Machine-learning estimates (not first-principles results).

Crystal & Symmetry & Method & Result \\
\hline
GaRhTi6 & Amm2, #38 & ML-r2SCAN meta-GGA & root mean square (RMS) electron velocity on the Fermi surface 1.66 ×10⁵ m/s \\
AlCrTi2 & Cccm, #66 & ML-r2SCAN meta-GGA & modulus of hydrostatic compression 128 GPa \\